Machine-learning estimates, not calculations

Al2O3 in C2/m, Se migration by the vacancy mechanism, θ-phase, on O's site, paired with a vacancy of O, charge +2 / ML-predicted DFT-r2SCAN / migration barrier 2.6 eV
bixbyite diindium trioxide, migration of the Co interstitial, neutral charge state / estimated DFT-r2SCAN / migration barrier 0.58 eV
orthorhombic disilicon dinitride oxide, migration of the Ta interstitial, 1+ charge state / ML-estimated DFT-r2SCAN / migration barrier 0.96 eV
ZnS in F-43m, Te migration by the vacancy mechanism, zinc-blende, on S's site, paired with a vacancy of S, charge +1 / ML-predicted DFT-HSE06 / migration barrier 2.35 eV
SiC in P63mc, Co migration by the vacancy mechanism, 4H, on C's site, paired with a vacancy of C, charge -2 / surrogate DFT-HSE06 / migration barrier 3.75 eV
zinc-blende ZnSe, migration of the P interstitial, 1- charge state / ML-predicted DFT-r2SCAN / migration barrier 0.86 eV
rutile tin(IV) oxide, migration of the Mn interstitial, neutral charge state / ML-estimated DFT-r2SCAN / migration barrier 0.3 eV
wurtzite beryllium monoxide, migration of the C interstitial, neutral charge state / surrogate DFT-r2SCAN / migration barrier 1.56 eV
zinc-blende aluminium arsenide, migration of the C interstitial, 2+ charge state / ML-estimated DFT-r2SCAN / migration barrier 0.98 eV
La2O3 in P-3m1, C migration by the vacancy mechanism, hexagonal, on O's site, paired with a vacancy of O, charge -2 / surrogate DFT-HSE06 / migration barrier 2.27 eV
zinc-blende cadmium(II) telluride, migration of the Si interstitial, 4+ charge state / ML-DFT-r2SCAN / migration barrier 1.38 eV
bulk 2H-tungsten(IV) sulfide, migration of the P interstitial, 3+ charge state / surrogate DFT-r2SCAN / migration barrier 1.29 eV
ZrSiO4 in I41/amd, Zn migration by the interstitial mechanism, zircon-type, charge 0 / ML-estimated DFT-r2SCAN / migration barrier 0.33 eV
rutile germanium(IV) oxide, migration of the C interstitial, 4+ charge state / ML-DFT-r2SCAN / migration barrier 1.27 eV
rhombohedral yttrium oxide fluoride, migration of the Au interstitial, 1+ charge state / surrogate DFT-HSE06 / migration barrier 1.35 eV
bixbyite scandium sesquioxide, migration of the Fe interstitial, neutral charge state / ML-DFT-HSE06 / migration barrier 0.95 eV
C in Fd-3m, Si migration by the interstitial mechanism, diamond-cubic, charge +2 / ML-predicted DFT-r2SCAN / migration barrier 2.69 eV
fcc metallic silver, V_Ag-mediated Pt_Ag diffusion / surrogate DFT-r2SCAN / migration barrier 0.85 eV
zircon-type hafnium(IV) silicate, migration of the Ta interstitial, 4+ charge state / ML-DFT-HSE06 / migration barrier 0.94 eV
garnet Y₃Al₅O₁₂, migration of the Br interstitial, 1- charge state / surrogate DFT-r2SCAN / migration barrier 1.05 eV
rock-salt zirconium(III) nitride, V_Zr-mediated Cd_Zr diffusion / surrogate DFT-r2SCAN / migration barrier 3.3 eV
β-gallium sesquioxide, migration of the Si interstitial, neutral charge state / surrogate DFT-r2SCAN / migration barrier 0.62 eV
zinc-blende indium monophosphide, migration of the Be interstitial, neutral charge state / ML-predicted DFT-r2SCAN / migration barrier 0.98 eV
diamond-cubic elemental silicon, migration of the Cu interstitial, 1- charge state / ML-estimated DFT-r2SCAN / migration barrier 0.48 eV
zinc-blende boron monoarsenide, migration of the Cr interstitial, 3+ charge state / estimated DFT-r2SCAN / migration barrier 2.48 eV
fluorite-type calcium difluoride, V_Ca-mediated Ge_Ca diffusion, 2- charge state / ML-DFT-r2SCAN / migration barrier 1.71 eV
rhombohedral lithium metatantalate, migration of the Cd interstitial, neutral charge state / surrogate DFT-r2SCAN / migration barrier 0.95 eV
Ge in Fd-3m, O migration by the vacancy mechanism, diamond-cubic, on Ge's site, paired with a vacancy of Ge, charge -1 / surrogate DFT-r2SCAN / migration barrier 1.17 eV
tetragonal tin(II) oxide, migration of the Nb interstitial, 1+ charge state / ML-DFT-r2SCAN / migration barrier 1.07 eV
ordered ferroelectric Hf₀.₅Zr₀.₅O₂, migration of the Bi interstitial, 5+ charge state / surrogate DFT-r2SCAN / migration barrier 2.52 eV
β-trisilicon tetranitride, migration of the Bi interstitial, 2+ charge state / ML-DFT-HSE06 / migration barrier 0.37 eV
polar orthorhombic hafnium(IV) oxide, V_O-mediated S_O diffusion, 2- charge state / ML-predicted DFT-r2SCAN / migration barrier 3.41 eV